| compound | symmetry | theory | largest thin-film piezoelectric coefficient e31,f [C m⁻²] |
|---|---|---|---|
| Zn(OH)2 | C2 | ML-r2SCAN | 0.37 |
| SnGeSi2 | I-42d | ML-r2SCAN | 0.0294 |
| CaSr2Y6O12 | P-6 | ML-r2SCAN | 0.40 |
| BaCaTi2O6 | Pmc21 | ML-r2SCAN | 5.2 |
| MgZnS2 | P-4n2 | ML-r²SCAN+rVV10 and r²SCAN | 0.274 |
| MnSe3O9 | Cc | ML-r²SCAN+U and HSE06 | 0.280 |
| Hf7ZrO16 | P1 | ML-r2SCAN | 1.09 |
| LiNbCoAl | F-43m | ML-r2SCAN | 0.82 |
| Ta2TiTeO6 | R3 | ML-r²SCAN+U and HSE06 | 1.58 |
| Ho3OGeS7 | P63 | ML-r2SCAN | 0.63 |
| LiCuAl2S4 | I-42m | ML-r2SCAN | 0.131 |
| Mg2InSbO6 | R3 | ML-r²SCAN+U and HSE06 | 0.45 |
| CuMgP2O7 | C2 | ML-r²SCAN and HSE06 | 1.03 |
| BiInS3 | R3m | ML-r²SCAN+rVV10 and r²SCAN | 2.77 |
| Li2Ag4Sn2GeTe6Se3 | Cmc21 | ML-r²SCAN+rVV10 and r²SCAN | 0.187 |